Machine-learning estimates, not calculations

{"compound": "LuPd(100) [Pm3̄m] with a Nb₂B₃(010) [Cmcm] overlayer", "method": "surrogate r2SCAN+rVV10", "W_sep [J/m2]": 3.43}
{"compound": "P63/mmc Tc(10-11) on Pnma NiSi(111)", "method": "surrogate r2SCAN+rVV10", "W_sep [J/m2]": 4.99}
{"compound": "LaCu₂(101̄0) [P6/mmm] with an ErAs(100) [Fm3̄m] overlayer", "method": "surrogate r2SCAN+rVV10", "W_sep [J/m2]": 1.8}
{"compound": "Co₃O₄(111) [Fd3̄m] with an Au(111) [Fm3̄m] overlayer", "method": "surrogate r2SCAN+rVV10", "remark": "this method failed a lab check: work of separation", "W_sep [J/m2]": 1.7}
{"compound": "K(110) on Zr-ended SrZrO3(010) (orthorhombic perovskite structure)", "method": "surrogate r2SCAN+rVV10", "remark": "this method failed a lab check: a work of adhesion's change between two substrates", "W_sep [J/m2]": 0.64}
{"compound": "P3121 IrGe4(0001) on R-3m PdCoO2(0001)", "method": "surrogate r2SCAN+rVV10", "W_sep [J/m2]": 4.11}
{"compound": "YPtSb(100) [F4̄3m] with a Cu(100) [Fm3̄m] overlayer", "method": "surrogate r2SCAN+rVV10", "remark": "this method failed a lab check: work of separation", "W_sep [J/m2]": 2.12}
{"compound": "LaCu₂(101̄1) [P6/mmm] with a ThIr₅(101̄0) [P6/mmm] overlayer", "method": "surrogate r2SCAN+rVV10", "W_sep [J/m2]": 3.84}
{"compound": "P42/nmc ZrO2(101) on R-3m KSmS2(0001)", "method": "surrogate r2SCAN+rVV10", "W_sep [J/m2]": 0.27}
{"compound": "Aem2 Ta3S2(010) on Pnma NaMgF3(001)", "method": "surrogate r2SCAN+rVV10", "remark": "this method failed a lab check: work of separation", "W_sep [J/m2]": 0.35}
{"compound": "Ag(100) [Fm3̄m] with a HoRh(110) [Pm3̄m] overlayer", "method": "surrogate r2SCAN+rVV10", "W_sep [J/m2]": 2.38}
{"compound": "Ag(111)/Mg-terminated cubic perovskite-structured KMgF₃(001) stack", "method": "surrogate r2SCAN+rVV10", "remark": "this method failed a lab check: a work of adhesion's change between two substrates", "W_sep [J/m2]": 0.45}
{"compound": "MgBe₂N₂(101̄1) [P3̄m1] with a CuBSe₂(110) [I4̄2d] overlayer", "method": "surrogate r2SCAN+rVV10", "W_sep [J/m2]": 0.44}
{"compound": "ZnF₂(110) [P4₂/mnm] with a Rh(110) [Fm3̄m] overlayer", "method": "surrogate r2SCAN+rVV10", "remark": "this method failed a lab check: work of separation", "W_sep [J/m2]": 0.84}
{"compound": "Ni₂Si(001) [Pnma] with a ZrIr₃(111) [Pm3̄m] overlayer", "method": "surrogate r2SCAN+rVV10", "W_sep [J/m2]": 4.65}
{"compound": "ScGe(111) [Cmcm] with a TaNi₃(010) [Pmmn] overlayer", "method": "surrogate r2SCAN+rVV10", "W_sep [J/m2]": 3.5}
{"compound": "Se(101̄0) [P3₁21] with a HfZrO₄(101) [P1̄] [baddeleyite (-101)] overlayer", "method": "surrogate r2SCAN+rVV10", "W_sep [J/m2]": 0.53}
{"compound": "ZnTe(110) [F4̄3m] with a NbGe₂(101̄0) [P6₂22] overlayer", "method": "surrogate r2SCAN+rVV10", "remark": "this method failed a lab check: work of separation", "W_sep [J/m2]": 1.05}
{"compound": "Sr₃P₄(010) [Fdd2] with a LaGa₂(0001) [P6/mmm] overlayer", "method": "surrogate r2SCAN+rVV10", "remark": "this method failed a lab check: work of separation", "W_sep [J/m2]": 1.73}
{"compound": "LaRh₂(111) [Fd3̄m] with a ZrTe₂(0001) [P3̄m1] overlayer", "method": "surrogate r2SCAN+rVV10", "W_sep [J/m2]": 1.56}
{"compound": "AgBr(100) [Fm3̄m] with a MoB₂(101̄4) [R3̄m] overlayer", "method": "surrogate r2SCAN+rVV10", "remark": "this method failed a lab check: work of separation", "W_sep [J/m2]": 1.15}
{"compound": "P42/mnm CoGa3(001) on Fm-3m Cu(100)", "method": "surrogate r2SCAN+rVV10", "W_sep [J/m2]": 2.71}
{"compound": "Sn(100) on V2O5(001) (shcherbinaite structure)", "method": "surrogate r2SCAN+rVV10", "remark": "this method failed a lab check: a work of adhesion's change between two substrates", "W_sep [J/m2]": 0.65}
{"compound": "Pm-3m ThRh3(100) on P-6m2 ZrTe(10-10)", "method": "surrogate r2SCAN+rVV10", "W_sep [J/m2]": 2.45}
{"compound": "AlInN₂(010) [Pmc2₁] [wurtzite (10-10)] with a Sr(101̄0) [P6₃/mmc] overlayer", "method": "surrogate r2SCAN+rVV10", "remark": "this method failed a lab check: work of separation", "W_sep [J/m2]": 2.16}
{"compound": "Ti₅Se₄(110) [I4/m] with a Pd₇Se₄(010) [P2₁2₁2] overlayer", "method": "surrogate r2SCAN+rVV10", "W_sep [J/m2]": 1.64}
{"compound": "RuAl₂(001) [Fddd] with a ZnSe(111)A [F4̄3m] overlayer", "method": "surrogate r2SCAN+rVV10", "W_sep [J/m2]": 1.14}
{"compound": "BaTiO₃(100) [P4mm] with a RbYS₂(101̄1) [R3̄m] overlayer", "method": "surrogate r2SCAN+rVV10", "W_sep [J/m2]": 0.65}
{"compound": "Pm-3n V3Sb(110) on R-3m RbHoO2(10-14)", "method": "surrogate r2SCAN+rVV10", "remark": "this method failed a lab check: work of separation", "W_sep [J/m2]": 1.95}
{"compound": "LaMg(100) [Pm3̄m] with a Hf₂Ge(211) [I4/mcm] overlayer", "method": "surrogate r2SCAN+rVV10", "W_sep [J/m2]": 2.36}
{"compound": "Fm-3m LaMg3(110) on Fm-3m Cs2SnCl6(110)", "method": "surrogate r2SCAN+rVV10", "remark": "this method failed a lab check: work of separation", "W_sep [J/m2]": 1.04}
{"compound": "NdPdBi(110) [F4̄3m] with an IrO₂(100) [P4₂/mnm] overlayer", "method": "surrogate r2SCAN+rVV10", "remark": "this method failed a lab check: work of separation", "W_sep [J/m2]": 3.03}